Note: every value here is a machine-learned estimate of the named method's result; none was calculated or measured. Some random noise has been added.

For an interstitial Ag atom as a nearest neighbour of As substituting for Sb in GaSb, the pairing energy (isolated neutral defects minus neutral pair, positive if bound) at the surrogate HSE06 level of theory is 0.24 eV.
We consider interstitial Sc next to Ag at a site normally held by Al in Al2O3 (R-3c), for which the surrogate HSE06 pair binding strength (energy by which the neutral pair lies below its separate neutral constituents) is about 8.5 eV.
With surrogate HSE06, the neutral binding energy (referenced to the two isolated neutral defects, positive if pairing is favoured) for the nearest-neighbour configuration of the Te-on-P substitution and one Li atom in an interstitial position in zinc-blende GaP is about 0.1 eV.
What does surrogate HSE06 give for the pairing energy (isolated neutral defects minus neutral pair, positive if bound) of interstitial Au paired with Nb on the Si sublattice at nearest-neighbour distance in Si3N4 (P63/m)? about 3.3 eV.
The defect-defect binding energy obtained with surrogate HSE06 for the V_Cu defect adjacent to Si at a site normally held by O in Cu2O (Pn-3m) (remark: all defects neutral) is 1.4 eV.
Surrogate HSE06 | the Nb interstitial next to a single Al interstitial in Si2N2O | neutral-pair binding energy (positive when the pair is more stable than its separate neutral parts) | about 2.3 eV
For the binding energy (neutral pair relative to its separate neutral parts, positive if bound) for Al occupying one Mo site as a nearest neighbour of an adsorbed Au atom in monolayer MoSe2, the surrogate HSE06 value is 1.4 eV.
For one S atom in an interstitial position and a single Sc interstitial on neighbouring sites in θ-Al2O3, surrogate HSE06 gives the binding energy (cost of moving the two defects far apart, all species neutral) as about 5.01 eV.
Within the surrogate HSE06 approximation, the binding energy (drop in energy from two distant neutral defects to one neutral pair) for Cl at an interstitial site paired with Au on the Ga sublattice at nearest-neighbour distance in GaSb (F-43m) takes the value 0.5 eV.
In the case of a defect pair in zinc-blende BAs with interstitial vanadium next to P on the As sublattice, the binding energy (cost of moving the two defects far apart, all species neutral) from surrogate HSE06 is 0.90 eV.
For the Ca_Ge substitutional defect with substitutional Ti on the Ge site as its nearest neighbour in quartz-type GeO2, surrogate HSE06 gives the pairing energy (isolated neutral defects minus neutral pair, positive if bound) as about 0.7 eV.
Note that the surrogate HSE06 neutral-pair binding energy (positive when the pair is more stable than its separate neutral parts) for a single Cl atom replacing O in the first coordination shell of Pd at an interstitial site in CeO2 (Fm-3m) is 0.3 eV.
Using surrogate HSE06, we find that the pair dissociation energy (energy needed to split the neutral pair into isolated neutral defects) for Pt substituting for Ge directly beside the Sb-on-Ge substitution in GeO2 (P42/mnm) is about 2.5 eV.
We report the surrogate HSE06 pair binding energy (neutral charge states, negative if unbound) for the P-on-Sb substitution next to N at a site normally held by Sb in GaSb as about 0.23 eV.
Surrogate HSE06 predicts the pair binding energy for ZrSiO4 (I41/amd) with a vacant Si site sitting right next to a single vanadium atom replacing Zr (remark: all defects neutral) to be 5.4 eV.
With the surrogate HSE06 functional, the binding energy (separated minus paired, all defects neutral) for Pd on the Si sublattice next to H on the C sublattice in 4H-SiC works out to 3.57 eV.
The predicted association energy (energy released on pairing, with all species neutral) for the V_Si defect and Cl on the O sublattice in adjacent positions in the hafnon, HfSiO4 lattice, using surrogate HSE06, is about 7.4 eV.
